ML-r²SCAN, quasi-harmonic to first order predicts that Ti4W3Ga (R-3m) has a direction-averaged linear expansion coefficient αL(300 K) computed with the r2SCAN functional of 6.9 ×10⁻⁶ K⁻¹.
ML-r²SCAN gives FrGdHgSe3 (Cmcm) an average linear thermal expansion coefficient at 300 K of 21.0 ×10⁻⁶ K⁻¹.
ML-r²SCAN, quasi-harmonic to first order gives orthorhombic Cu4BaAs2 (Cmmm, no. 65) a direction-averaged linear expansion coefficient αL(300 K) computed with the r2SCAN functional of 19.4 ×10⁻⁶ K⁻¹.
ML-r²SCAN gives hexagonal NaRb2I3O6F6 (P-6m2, no. 187) an average linear thermal expansion coefficient at 300 K of 30.7 ×10⁻⁶ K⁻¹.
ML-r²SCAN+rVV10, quasi-harmonic to first order gives Lu2MgO4 (Fd-3m) a direction-averaged linear expansion coefficient αL(300 K) computed with the r2SCAN functional of 6.2 ×10⁻⁶ K⁻¹.
ML-r²SCAN, quasi-harmonic to first order gives rhombohedral STa3B8 (R-3, no. 148) a direction-averaged linear expansion coefficient αL(300 K) computed with the r2SCAN functional of 5.5 ×10⁻⁶ K⁻¹.
ML-r²SCAN, quasi-harmonic to first order predicts that triclinic C13H13BrN2O3 (P-1, no. 2) has a direction-averaged linear expansion coefficient αL(300 K) computed with the r2SCAN functional of 21.3 ×10⁻⁶ K⁻¹.
ML-r²SCAN, quasi-harmonic to first order gives trigonal Bi21O24N5 (P312, no. 149) a direction-averaged linear expansion coefficient αL(300 K) computed with the r2SCAN functional of 10.4 ×10⁻⁶ K⁻¹.